Machine-learning estimates, not calculations

[estimated HSE06] baddeleyite-type HfO2, As substituting for Hf paired with an extra C atom between lattice sites at nearest-neighbour distance (remark: shallow levels aren't counted): thermodynamic -1/-3 level above the valence band = 4.1 eV
[ML-predicted HSE06] zircon, ZrSiO4, Fe on Si's site next to Mg on Si's site (remark: shallow levels aren't counted): -3/-4 level relative to the VBM = 5.76 eV